{"compound": "monoclinic NaZn3Ho3Ge3O14", "space_group": "Cm", "method": "ML-r2SCAN", "remark": "4f levels left out", "predicted VBM–CBM gap [eV]": 3.11}